Estimates, from a fitted model

# ML-estimated elastic constant C33 [GPa]; ML-estimated atomic volume Ω [Å³]; ML-estimated modulus of rigidity [gigapascals]; ML-estimated Debye temperature [K]; ML-estimated thermal conductivity [W/(cm K)]
Zn5Sn2F18 (zinc tin fluoride): 126, 12.27, 33.0, 367, 0.0261
Ti6C5Si: 401, 11.29, 161, 837, 0.303
Cd2Ba2P2O: 85, 24.0, 32.3, 245, 0.0132
GeIn3: 59, 24.5, 9.2, 136, 0.357
Tm2ZnSi2O8: 268, 11.77, 67, 489, 0.0283
BN3: 56, 12.09, 19.1, 432, 0.163
Tb-Pr compound Tb0.9Pr0.1: 69, 31.9, 20.9, 162, 0.065
Ti0.9Ge0.1O2: 320, 10.87, 82, 674, 0.0409
ZrBe2O4: 343, 9.38, 107, 762, 0.072
Co8Lu3Gd2B6C5: 294, 11.47, 86, 422, 0.153
Mn0.9Fe0.1F2 (manganese iron fluoride): 154, 12.92, 31.7, 403, 0.0363
LiN6 (lithium nitride): 31.7, 11.77, 12.4, 337, 0.0300
Mg-Ti compound Mg0.75Ti0.25: 85, 20.9, 31.3, 423, 0.408
Nb5P4Rh4: 391, 14.35, 101, 382, 0.082
Rh2HoB2C: 321, 12.09, 62, 352, 0.212
LiSe6: 59, 25.4, 9.3, 167, 0.0101
Y0.49Ti0.51: 97, 24.5, 28.5, 281, 0.146
BaSm3HgBr3O14: 109, 16.03, 27.0, 276, 0.0094
Y4Zr2Ga3P3S22: 76, 21.8, 22.3, 290, 0.0113
Nb0.6Ba0.4P (niobium barium phosphide) (No. 109): 159, 21.9, 54, 340, 0.089
ScN0.99O0.01: 428, 11.25, 168, 846, 0.250
ScSiB2Mo5Rh: 393, 13.43, 123, 477, 0.156
Dy-Y compound Dy2Y: 76, 31.8, 24.1, 191, 0.091
Ce-Sn compound CeSn: 98, 30.5, 30.5, 210, 0.052
Sr7Sc6Al2O19: 230, 13.79, 64, 490, 0.0219
GaN0.98O0.02: 385, 11.45, 116, 626, 0.95
CaPd2Cl6 (calcium palladium chloride): 27.4, 24.8, 8.9, 176, 0.0207